Estimates, from a fitted model

For each compound: ML-estimated E_g [eV]; ML-estimated mean atomic volume [Å³]; ML-estimated highest Raman-active frequency [cm⁻¹]
BaScSi9Ge4N19: 4.23 12.11 1100
Cu₂LiAsS₄: 1.93 18.94 431
Zn₀.₄Mn₀.₆SO₃: 4.78 13.14 1063
Zn3PSe4Br: 2.59 24.5 401
SnCdSrSe₄: 2.08 29.1 246
ReSm₃O₇: 1.16 13.62 753
Hf₀.₂₅Zr₀.₇₅AgBiS₄: 1.22 22.7 351
Mn₀.₁SSn₀.₉: 1.09 23.9 286
H₄MoO₅: 4.23 10.57 2876
LaHWO5: 3.99 12.81 1859
PbSe₀.₁S₀.₉ (Pnma, no. 62): 0.60 26.4 135
BiSe₆IF₆: 1.87 23.1 478
Eu₂P₀.₉₅As₀.₀₅I: 1.27 33.1 194
Cd0.99In0.01Sb0.01Te0.99: 1.47 33.4 152
Ga₀.₆₆Cr₀.₃₄Nb₄Se₈: 0.04 21.5 347
Nd₂Cs₃I₉: 3.39 46.6 139